Estimates, from a fitted model

For each compound: ML-estimated bandgap [electron-volts]; ML-estimated high-frequency dielectric constant; ML-estimated zero-frequency dielectric constant; ML-estimated melting point T_m [K]
In1 Nd1 O9 W2 | 3.66 4.20 14.7 1503
K2Pd0.7Pt0.3F4 | 2.57 2.21 5.5 909
LiAlZn2O4 | 4.79 3.02 7.3 1910
As0.56P0.44 | 0.16 12.8 16.5 865
Y3W(IO2)3 | 2.54 4.51 12.9 1724
Ba1 Ca2 Co2 P4 Zn1 | 0.78 10.0 19.2 1460
Zn0.57Hg0.43Se | 0.93 8.1 14.4 1300
K0.14Cs0.86Cl | 7.91 2.52 6.6 879
H4C4IF | 3.26 3.00 3.76 414
Fe1.11Ti1.89O4 [Fd-3m] | 1.04 5.2 17.2 1883
Sr2Ni0.1Zn0.9MoO6 | 2.50 4.70 26.0 1817
PbTe0.45Se0.35S0.19O0.01 | 0.34 23.5 294 1160
Ba0.3Sr0.7TiO3 | 3.35 5.3 589 2043
Cu1 Na1 O3 Zr1 | 3.07 4.12 13.8 1507
Co4 O11 Se3 Si2 Sn3 | 2.16 4.09 9.3 1425
Er2 Fe1 S5 Zn1 | 1.48 6.7 14.7 1582
Sr2Zn0.6Mg0.4CrO6 | 2.00 4.68 14.6 1538
Fe0.99Ba0.01TeO3 | 2.81 4.51 13.7 1153
Ag0.01Pb0.99F2 | 5.60 3.13 32.6 1055
O4 Sc4 Ta1 Te4 | 0.40 8.8 23.3 1688
Mn6AgP4.2Ru2.8O24 | 1.59 4.48 11.6 1330
K2VAgO4 | 2.84 3.25 8.2 1046
Rb2Mo2S0.1Se1.9O11 | 3.26 3.62 13.0 897
tristrontium dinitride [Ia-3] | 1.02 5.7 15.4 1529
La0.2Bi0.8OF | 3.52 4.44 42.9 1240
Sr0.9Fe0.1O | 3.14 3.68 14.6 1989
KTmCdTe3 | 1.79 6.6 12.7 1274
As4 Mg5 Rb2 | 1.56 6.5 12.1 1453
lithium metathiogermanate | 3.26 4.37 7.6 1013
Na0.4K0.6BiBr4O12 | 3.94 3.65 12.1 629
As0.13P0.87 | 0.22 10.8 13.1 890
K1 P1 Se4 Sn1 [P21/c] | 1.94 6.5 15.1 800